Machine-learning estimates, not calculations

We ran ML-estimated HSE06 on the C_N-P_N complex in h-BN and found that its binding energy associated with C_N(-1) + P_N(0) → C_N–P_N(-1) is 0.13 eV.
We ran ML-estimated HSE06 on a complex of a single Mo atom replacing La and the Sr-on-La substitution at nearest-neighbour separation in hexagonal La2O3 [P-3m1] and found that its complex binding energy, Mo_La(-1) + Sr_La(-1) → Mo_La–Sr_La(-2) is 0.03 eV.
When one N atom in place of a host O atom directly beside a single As atom replacing Sn in rutile SnO2 is calculated with surrogate HSE06, the binding energy (positive if they attract) (Fermi level at mid-gap) is 0.32 eV.
When the O interstitial as a nearest neighbour of La at a site normally held by Zn in crystalline InGaZnO4, with Ga and Zn ordered in rows is calculated with surrogate HSE06, the binding energy at E_F = the conduction band's bottom is 1.64 eV.